# ML estimates for known or invented materials

With ML-r2SCAN meta-GGA, we obtain for YNiAs (space group P4/nmm) a bulk modulus B<sub>0</sub> of 114 GPa. With ML-r2SCAN+rVV10, we obtain for Al<sub>2</sub>GeSiS<sub>6</sub> (space group Cc) an elastic shear modulus of 15.0 GPa. Calculations on the GaAs<sub>0.125</sub>P<sub>0.625</sub>Sb<sub>0.25</sub>/In<sub>0.5625</sub>Ga<sub>0.4375</sub>As<sub>0.5625</sub>P<sub>0.4375</sub> interface (substrate: GaAs(001)) with ML-HSE06 + spin-orbit coupling (remark: this method failed a lab check) yield a valence-band offset (GaAs<sub>0.125</sub>P<sub>0.625</sub>Sb<sub>0.25</sub> minus In<sub>0.5625</sub>Ga<sub>0.4375</sub>As<sub>0.5625</sub>P<sub>0.4375</sub>) of 0.13 eV. Calculations on the Cd<sub>0.4375</sub>Zn<sub>0.5625</sub>Te/CdTe<sub>0.625</sub>Se<sub>0.375</sub> interface (substrate: CdTe(001)) with ML-HSE06 + spin-orbit coupling (remark: this method failed a lab check) yield a valence-band offset (Zn<sub>0.5625</sub>Cd<sub>0.4375</sub>Te minus CdSe<sub>0.375</sub>Te<sub>0.625</sub>) of 0.21 eV. Calculations on Zr<sub>0.89</sub>Y<sub>0.11</sub>O<sub>1.343</sub>N<sub>0.401</sub> glass with ML-r2SCAN+rVV10 (remark: a learned potential made the glass) yield a mass density ρ<sub>m</sub> of 5.50 g cm⁻³. With ML-r2SCAN meta-GGA, we obtain for a neutral Sb vacancy in Zr4SbAs2P (space group P-6m2) (Sb-rich) an energy of formation of 3.12 eV. Calculations on Nb<sub>12</sub>V<sub>33</sub>Pt<sub>2</sub>Rh<sub>9</sub> intermetallic (space group Pm) with ML-r2SCAN meta-GGA yield a formation energy of -0.30 eV/atom. With ML-r2SCAN meta-GGA, we obtain for HfTiZn<sub>2</sub>Sb<sub>2</sub>P<sub>2</sub> (space group P1) a formation energy of -0.55 eV/atom. With ML-r2SCAN+rVV10 with HSE06 band edges, we obtain for Cu(111) on BeO(10−10) (wurtzite structure) an electron barrier height of 5.34 eV. With ML-r2SCAN+rVV10, we obtain for a dilute Se solute in Bi (space group R-3m) an enthalpy of dissolution of the solute from its elemental form of -0.08 eV. With ML-r2SCAN with HSE06's shift, we obtain for amorphous Y78Nb22 oxide (remark: a learned potential made the glass; this method failed a lab check) an estimated optical gap E<sub>opt</sub> from Tauc extrapolation of 4.58 eV. Calculations on the β-In<sub>0.25</sub>Al<sub>0.75</sub>GaO<sub>3</sub>/β-Al<sub>0.5</sub>In<sub>0.25</sub>Ga<sub>1.25</sub>O<sub>3</sub> interface (substrate: β-Ga<sub>2</sub>O<sub>3</sub>(010)) with an ML model of a dielectric-dependent hybrid + spin-orbit coupling (remark: this method failed a lab check) yield a conduction-band offset (β-Al<sub>0.5</sub>In<sub>0.25</sub>Ga<sub>1.25</sub>O<sub>3</sub> minus β-Al<sub>0.75</sub>In<sub>0.25</sub>GaO<sub>3</sub>) of -0.29 eV. Calculations on the In<sub>0.375</sub>Ga<sub>0.625</sub>As<sub>0.75</sub>P<sub>0.25</sub>/AlSb<sub>0.375</sub>P<sub>0.625</sub> interface (substrate: In<sub>0.0625</sub>Al<sub>0.9375</sub>As(001)) with ML-HSE06 + spin-orbit coupling (remark: this method failed a lab check) yield a valence-band offset (In<sub>0.375</sub>Ga<sub>0.625</sub>As<sub>0.75</sub>P<sub>0.25</sub> minus AlP<sub>0.625</sub>Sb<sub>0.375</sub>) of 0.06 eV. With ML-r2SCAN with HSE06 band edges, we obtain for Na incorporated on the K sublattice in KPO<sub>3</sub> (space group P2<sub>1</sub>/c) (in the growth that favours it most) (remark: further charges may be stable) a formation energy for E<sub>F</sub> in the middle of the band gap of 0.10 eV. Calculations on Ir(001) on LaGaO<sub>3</sub>(100) (orthorhombic perovskite structure) with ML-r2SCAN+rVV10 with HSE06 band edges yield an electron barrier height of 2.44 eV. Calculations on a ZrMo<sub>2</sub>(110) [Fd-3m]/SrZnF<sub>4</sub>(001) [I4<sub>1</sub>/a] stack with ML-r2SCAN+rVV10 (remark: this method failed a lab check) yield a work of separation (WoS) of 1.95 J/m2. Calculations on the (112) surface of TiPt<sub>5</sub>Al<sub>2</sub> intermetallic (space group I4/mmm) with ML-r2SCAN meta-GGA yield a γ<sub>surf</sub> of 1.86 J/m2. Calculations on a neutral O vacancy in V2CuPO8 (space group I4/mmm) (O-rich) with ML-r2SCAN meta-GGA yield an energy of formation of 2.02 eV. Calculations on Pt and B on each other's sites in CaPd3PtB (space group P6/mmm) (charge: 0) with ML-r2SCAN meta-GGA yield a formation energy of a pair of neighbouring anti-site defects of 1.91 eV. Calculations on copper zinc vanadium oxide (CuZnVO<sub>4</sub>) (space group Cmcm) with ML-r2SCAN meta-GGA yield a static dielectric constant of 15.1. Calculations on a solid solution of thallium in tantalum at a temperature of 600 K with ML-r2SCAN meta-GGA yield a GB segregation free energy of -0.53 eV. Calculations on I4/mmm TiGa3(112) on R-3 MgTiO3(0001) with ML-r2SCAN+rVV10 with HSE06 band edges (remark: this method failed a lab check) yield an electron barrier height of 1.11 eV. With ML-HSE06 + spin-orbit coupling, we obtain for the In<sub>0.8125</sub>Al<sub>0.125</sub>Ga<sub>0.0625</sub>As/GaSb<sub>0.9375</sub>As<sub>0.0625</sub> interface (substrate: GaSb(001)) (remark: this method failed a lab check) a valence-band offset (In<sub>0.8125</sub>Al<sub>0.125</sub>Ga<sub>0.0625</sub>As minus GaAs<sub>0.0625</sub>Sb<sub>0.9375</sub>) of -0.55 eV. Calculations on a (100)-oriented ordered Hg<sub>0.25</sub>Zn<sub>0.75</sub>Te surface (space group Amm2) (from the bulk band edges) with ML-HSE06 hybrid DFT yield an IP of 5.38 eV. With an ML model of a dielectric-dependent hybrid + spin-orbit coupling, we obtain for the SrTi<sub>0.5</sub>Zr<sub>0.5</sub>O<sub>3</sub>/NaSbO<sub>3</sub> interface (substrate: NdGaO<sub>3</sub>(001)) (remark: this method failed a lab check) a conduction-band offset (NaSbO<sub>3</sub> minus SrZr<sub>0.5</sub>Ti<sub>0.5</sub>O<sub>3</sub>) of -1.94 eV. Calculations on SrSc3As2Rh4O17 (space group P-62m) with ML-r2SCAN meta-GGA yield an elastic shear modulus of 76 GPa. With ML-RPBE, we obtain for the (001) surface of uranium cobalt germanide (UCoGe<sub>5</sub>) (space group P4/mmm) a RPBE ΔE<sub>ads</sub>(*H) of 0.36 eV. With ML-r2SCAN meta-GGA, we obtain for a (10-11)-oriented ordered SnSb<sub>0.2</sub>As<sub>0.8</sub> surface (space group R-3m) a γ<sub>surf</sub> of 0.45 J/m2. With ML-r2SCAN+rVV10, we obtain for a PtP<sub>2</sub>(110) [Pa-3]/TiO<sub>2</sub>(101) [I4<sub>1</sub>/amd] stack, fit 3 (remark: this method failed a lab check) a work of separation (WoS) of 0.71 J/m2. Calculations on the (021) surface of PdAu2 (space group C2/m) with ML-r2SCAN+rVV10 yield an E<sub>vac</sub> − E<sub>F</sub> of 5.30 eV. Calculations on F incorporated on the O sublattice in maricite-type AgMgVO<sub>4</sub> with ML-HSE06 hybrid DFT (remark: further charges may be stable) yield a donor level (+1/0) above E<sub>v</sub> of 2.26 eV. Calculations on the (31-2) surface of cesium potassium ruthenium oxide (Cs<sub>2</sub>K<sub>2</sub>RuO<sub>4</sub>) (space group C2/m) with ML-r2SCAN meta-GGA yield a γ<sub>surf</sub> of 0.31 J/m2.